{"compound": "monoclinic Y₆LaCaB₁₃As₂", "space_group": "P2₁/c, No. 14", "method": "ML-DFT-r2SCAN", "plasma energy [eV]": 2.29}
{"compound": "monoclinic Bi₂CaSiO₆", "space_group": "C2/m, No. 12", "method": "ML-DFT-r2SCAN", "hole mass [m₀]": 1.97}
{"compound": "orthorhombic Au₂GeMoO₆", "space_group": "C222₁, No. 20", "method": "ML-DFT-HSE06", "electron effective mass m* [m₀]": 1.03}
{"compound": "triclinic C₇H₅Cl₂O₃", "space_group": "P1̄, No. 2", "method": "ML-r2SCAN+rVV10", "electron effective mass m* [m₀]": 5.3}
{"compound": "orthorhombic PdGe₂", "space_group": "Pnnm, No. 58", "system": "(121) surface plane", "method": "ML-DFT-r2SCAN", "WF [eV]": 4.56}
{"compound": "TiRuS3", "space_group": "P-1", "method": "ML-r2SCAN+rVV10", "bulk modulus [GPa]": 107}
{"compound": "cubic Li₃Ce", "space_group": "Pm3̄m, No. 221", "system": "(210) surface plane", "method": "ML-DFT-r2SCAN", "surface energy σ [J m⁻²]": 0.72}
{"compound": "a-SiLaOxNy (Si:La = 74:26, O:N = 66:34)", "method": "ML-r2SCAN+rVV10", "remark": "a learned potential made the glass", "E_form [eV atom⁻¹]": -2.51}
{"compound": "triclinic N₁₂H₁₂BrIO₂", "space_group": "P1̄, No. 2", "method": "ML-r2SCAN+rVV10", "hole mass [m₀]": 8.7}
{"compound": "orthorhombic PtRh₄V", "space_group": "Cmmm, No. 65", "system": "neutral Pt vacancy defect, Pt-rich", "method": "ML-DFT-r2SCAN", "E_f [eV]": 2.77}
{"compound": "monoclinic Bi₉Ni₂La₂₈Sb₇S₁₉", "space_group": "P2/m, No. 10", "method": "ML-r2SCAN+D4", "heat of formation [eV atom⁻¹]": -1.86}
{"compound": "tetragonal Nb₂Sn₂Cu₅Te₁₀", "space_group": "P4̄, No. 81", "method": "ML-r2SCAN+rVV10", "heat of formation [eV atom⁻¹]": -0.20}
{"compound": "rhombohedral Sc₂ZnGeO₆", "space_group": "R3, No. 146", "system": "(011̄2) surface plane, from the bulk band edges", "method": "ML-DFT-r2SCAN", "ionisation energy [eV]": 6.23}
{"compound": "Sr2Ni2GeN", "space_group": "Immm", "method": "ML-DFT-r2SCAN", "predicted energy band gap [eV]": 0.00}
{"compound": "Mg15Sn17O48", "space_group": "R3", "method": "ML-B3LYP", "predicted energy band gap [eV]": 3.33}
{"compound": "amorphous Ge49Sb9S42", "method": "ML-r2SCAN+D3", "remark": "a learned potential made the glass", "E_form [eV atom⁻¹]": -0.10}
{"compound": "rhombohedral MgY₂Se₄", "space_group": "R3̄m, No. 166", "method": "ML-GW (G₀W₀@r2SCAN)", "predicted energy band gap [eV]": 3.29}
{"compound": "orthorhombic Ga₃Zn₁₀Mg₂₅Ba₅", "space_group": "Ima2, No. 46", "system": "neutral Zn vacancy defect, Zn-rich", "method": "ML-DFT-r2SCAN", "E_f [eV]": 0.56}
{"compound": "monoclinic Ti₇Mg₁₆GeO₃₂", "space_group": "C2, No. 5", "system": "(001) surface plane", "method": "ML-DFT-r2SCAN", "ionisation energy [eV]": 6.14}
{"compound": "Ag(111)–LiF(001) interface", "method": "ML-r2SCAN+rVV10 with HSE06 band edges", "ΦBn [eV]": 6.25}
{"compound": "amorphous Al47Hf29Ti24 oxide", "method": "ML-r2SCAN+rVV10", "remark": "a learned potential made the glass", "E_form [eV atom⁻¹]": -3.40}
{"compound": "a-Ga₀.₃₄Si₀.₂₂S₀.₄₄", "method": "ML-r2SCAN+D3", "remark": "a learned potential made the glass", "predicted Eg excluding tail states [eV]": 1.91}
{"compound": "Ca₂SnO₄(010) [Pbam] with a PbCl₂(001) [Pnma] overlayer", "method": "ML-r2SCAN+rVV10 with HSE06 band edges", "band offset VBM(PbCl₂) − VBM(Ca₂SnO₄) [eV]": 0.08}
{"compound": "orthorhombic Cu₂SrGeS₄", "space_group": "Pmn2₁, No. 31", "system": "(100) surface plane, from the bulk band edges", "method": "ML-DFT-HSE06", "ionisation energy [eV]": 5.37}